Predictions of a model fitted to DFT for real and hypothetical materials (not calculations):

- CaTe (calcium telluride) (#225), Sn_{Te}, Δμ at the growth limit of lowest defect ΔHf: ML-r2SCAN with HSE06 band edges (remark: further charges may be stable) formation energy with Fermi level in mid gap 1.89 eV